Within ML-DFT-r2SCAN, hexagonal InPd3Zn2 (P63/mmc, No. 194) is found to have a solar energy absorption of an opaque layer of 29 %.
Np6Ta9Ti15N35 (Cmmm) was studied in ML-DFT-r2SCAN, where its solar energy absorption of an opaque layer equals 48 %.
Within ML-DFT-r2SCAN, Ce10Al9In6SbIrRh3 (P-42m) is found to have a solar energy absorption of an opaque layer of 45 %.
Al2Si5P5Ru12 (P31m) was studied in ML-DFT-r2SCAN, where its solar energy absorption of an opaque layer equals 51 %.
Within ML-r²SCAN+rVV10, In2Sb3 (R-3m) is found to have a solar energy absorption of an opaque layer of 18 %.
Within ML-DFT-r2SCAN, orthorhombic TaVY2 (Cmmm, No. 65) is found to have a solar energy absorption of an opaque layer of 42 %.
tetragonal InNi2Ti (P4/mmm, No. 123) was studied in ML-DFT-r2SCAN, where its solar energy absorption of an opaque layer equals 46 %.
tetragonal Pt3S2 (I4/mmm, No. 139) was studied in ML-DFT-r2SCAN, where its solar energy absorption of an opaque layer equals 42 %.